Machine-learning estimates, not calculations

formula; method; interfacial work of separation [J m-2]
tetragonal Nb₅Si₃(100) with a rock-salt GdSb(100) overlayer; estimated r²SCAN+rVV10; 2.56
bcc W(100) with a cubic LaZn(100) overlayer; estimated r²SCAN+rVV10; 4